Machine-learning estimates, not calculations

When Ta substituting for Hf immediately neighbouring Ti occupying one Hf site in HfO2 (space group Pca21) is calculated with surrogate HSE06 (remark: shallow levels aren't counted), the +2/+1 level relative to the VBM is 0.38 eV.
We ran surrogate HSE06 on the 1NN complex of the C_Ga substitutional defect with one Cl atom in place of a host O atom in beta-Ga2O3 (space group C2/m) and found that its energy gain upon C_Ga(+2) + Cl_O(+1) → C_Ga–Cl_O(+3) is 0.05 eV.
When a complex of B replacing an Al atom and a K_Al substitution in α-Al2O3 is calculated with estimated HSE06 (remark: shallow levels aren't counted), the ε(0/-1) − E_V is 1.82 eV.
When Ni(i) in the +1 charge state in AlN (wurtzite) is calculated with ML-estimated r2SCAN, the rate-limiting migration barrier is 1.04 eV.
When the first-neighbour pair formed by the F-on-O substitution and W at a site normally held by Zr in monoclinic ZrO2 (space group P21/c) is calculated with ML-predicted HSE06 (remark: shallow levels aren't counted), the transition level above valence band (-1/-2) is 5.14 eV.
When an O_Si substitution next to an oxygen interstitial in diamond cubic Si is calculated with ML-estimated HSE06, the neutral binding energy is 1.31 eV.
We ran estimated r2SCAN on Ba_Ga bound to a nearest-neighbour Ga vacancy [-4] in wurtzite GaN and found that its migration energy is 2.68 eV.
When the nearest-neighbour configuration of an empty Si lattice site and Mg on the Si sublattice in SiGe, ordered as zinc blende (the real alloy is random) is calculated with ML-HSE06 (remark: shallow levels aren't counted), the ε(-2/-3) − E_V is 0.98 eV.